Properties predicted by machine learning for real and hypothetical materials

Sc3GaO6 (R-3) was studied in ML-DD-r²SCANH with spin-orbit coupling, where its energy by which the lowest direct gap exceeds the band gap with the DD-r2SCANH functional equals 0.10 eV.
Within ML-r²SCAN+rVV10, K5BaTa2Se4S13 (C2/c, #15) is found to have a band gap pressure coefficient of -52 meV/GPa.
CaGaFe5 (P4/mmm) was studied in ML-DFT-r2SCAN, where its visible transmittance T_vis at a film thickness of 10 nm equals 26 %.
Within ML-DFT-r2SCAN, NiTi4Te8 (P3m1) is found to have a dielectric loss factor ε″ at 633 nm wavelength of 10.
the cubic AlAs (100)/rhombohedral LaAlO3 (0001) interface was studied in ML-r²SCAN+rVV10, where its shortest interfacial contact distance equals 1.8 Å.
Within ML-DFT-r2SCAN, Mg12CdZn23O36 (Cm, #8) is found to have an ε_ion of 4.6.
Within ML-DFT-r2SCAN, NaAlH3BAs2O10 (C2/c, #15) is found to have an estimated hydrostatic deformation potential of the gap (dE_g/dlnV) of -4.0 eV.
Fr2NbClF5 (Fmm2) was studied in ML-r²SCAN+rVV10, where its electron density-of-states effective mass equals 14 m_0.
Within ML-r²SCAN+U+rVV10, Cu2VCl8 (C2/c) (at 300 K) is found to have a lattice thermal diffusivity (D_lat) of 0.6 mm²/s.
Within ML-DFT-r2SCAN, ScPdCuSn (F-43m, #216) is found to have a visible transmittance T_vis at a film thickness of 10 nm of 31 %.
Within ML-DFT-r2SCAN, Zr2PdCu (Amm2, #38) is found to have a C33 of 199 GPa.
Sr2HfO4(010) (Fddd, #70) was studied in ML-DFT-r2SCAN, where its estimated electronic band gap of the surface equals 3.4 eV.
Within ML-DFT-r2SCAN, Ta2W2Re (I41/amd, #141) is found to have a Fermi-level DOS including spin-orbit effects of 0.31 per eV per atom.
Within ML-r²SCAN+rVV10, InTeCl (P21212, #18) is found to have a phonon band centre of 123 cm^-1.
Within ML-DFT-r2SCAN, Zr3PdCu2 (P4/mmm) is found to have a minimum unscreened plasma energy over polarizations of 3.2 eV.
Within ML-DFT-r2SCAN, HfRh2Al5 (I4/mmm, #139) is found to have a bulk modulus under hydrostatic loading of 146 GPa.